About these data: all values are estimated by a machine-learned model of the named method and are neither calculated nor measured. Some random noise has been added.

We consider an overlayer of bismuth(0001) on alumina(0001) (corundum structure) with 9.5 fluorine atoms per square nanometre at the buried interface (remark: not checked against measurements), for which the ML-r2SCAN separation energy per unit area (after relaxation, impurity kept on the side that minimizes the energy) is about 1.6 J/m2.
Based on ML-r2SCAN, the film-substrate work of separation (including relaxation, with the impurity remaining on the surface where it is more stable) for the platinum(111)/iridium oxide (110) (rutile structure) stack with 12.5 carbon atoms per square nanometre between the layers (remark: not checked against measurements) is estimated at 2.10 J/m2.
[ML-HSE06] The E<sub>b</sub> (energy cost of separating the pair) for neutral defects for the palladium–lanthanum complex (Pd<sub>i</sub>–La<sub>Ga</sub>) in GaP is 0.5 eV.
Our ML-HSE06 estimate of the association energy (energy cost of separating the pair) for neutral pair from neutral constituents for C on Si's site next to N on Si's site in diamond cubic Si (Fd-3m) is 1.0 eV.
Here the complex binding energy (energy released on pairing) for neutral pair from neutral constituents for interstitial Sc next to interstitial Zr in diamond cubic Si (Fd-3m) is given by ML-HSE06 as 1.6 eV.
Estimated E_bind (neutral defects, energy released on pairing) for Bi on La's site next to interstitial vanadium in hexagonal La2O3 (P-3m1) (ML-HSE06): about 2.0 eV.
Here the trapping energy (energy released when the neutral cluster binds one more neutral interstitial) for an interstitial hafnium atom held at a complex of one vacancy and three B on adjoining lattice sites in Si is given by ML-HSE06 as 5.02 eV.
Within ML-HSE06, the pair binding energy for neutral pair from neutral constituents (energy released on pairing) for a Re-for-Ga substitution adjacent to Cu in an interstitial position in monoclinic Ga<sub>2</sub>O<sub>3</sub> comes to about -0.28 eV.
Using ML-r2SCAN, we find that the segregation energy (energy change on moving the dopant from inside the semiconductor to its most stable interface site) for the hafnium carbide (rock salt)/germanium(111) heterointerface hosting an interstitial copper atom (remark: an idealized interface) is -1.7 eV.
